{"compound": "monoclinic Ir9Ti6LiCs2", "space_group": "P2/c, No. 13", "method": "ML-DFT (r2SCAN)", "rms Fermi velocity [×10⁵ m/s]": 3.4}
{"compound": "tetragonal NbIrSrGe2", "space_group": "I-4m2, No. 119", "method": "ML-DFT (r2SCAN)", "rms Fermi velocity [×10⁵ m/s]": 3.1}
{"compound": "monoclinic Zn2Au4Ge3", "space_group": "C2/m, No. 12", "method": "ML-DFT (r2SCAN)", "rms Fermi velocity [×10⁵ m/s]": 9}
{"compound": "tetragonal PdRh3Ag2Ge4", "space_group": "P-4m2, No. 115", "method": "ML-DFT (r2SCAN)", "rms Fermi velocity [×10⁵ m/s]": 5.2}
{"compound": "tetragonal Pd2Ag16Sc2Zr5Sr2", "space_group": "I-4m2, No. 119", "method": "ML-DFT (r2SCAN)", "rms Fermi velocity [×10⁵ m/s]": 3.0}
{"compound": "monoclinic AuPd4As", "space_group": "C2/m, No. 12", "method": "ML-DFT (r2SCAN)", "rms Fermi velocity [×10⁵ m/s]": 5.4}
{"compound": "monoclinic SnPd2BaSb", "space_group": "P2_1/m, No. 11", "method": "ML-DFT (r2SCAN)", "rms Fermi velocity [×10⁵ m/s]": 5.8}
{"compound": "YMn2Al5", "space_group": "I4/mmm", "method": "ML-DFT (r2SCAN)", "rms Fermi velocity [×10⁵ m/s]": 4.1}
{"compound": "orthorhombic CaHfNiGe4Rh6", "space_group": "Cmm2, No. 35", "method": "ML-DFT (r2SCAN)", "rms Fermi velocity [×10⁵ m/s]": 3.1}
{"compound": "SrLa2Rh", "space_group": "Pnma", "method": "ML-DFT (r2SCAN)", "rms Fermi velocity [×10⁵ m/s]": 2.0}
{"compound": "HfAg4In", "space_group": "F-43m", "method": "ML-DFT (r2SCAN)", "rms Fermi velocity [×10⁵ m/s]": 4.7}
{"compound": "monoclinic Al4Ga5Zn", "space_group": "C2/m, No. 12", "method": "ML-DFT (r2SCAN)", "rms Fermi velocity [×10⁵ m/s]": 12}